## tetragonal La₃Bi₂Te₃ (space group #139)
ML-r2SCAN+rVV10 results
ΔHf: -1.53 eV atom⁻¹

## monoclinic TlTiH₄ (space group #12)
ML-r2SCAN+U+rVV10 results
me*: 1.00 m_e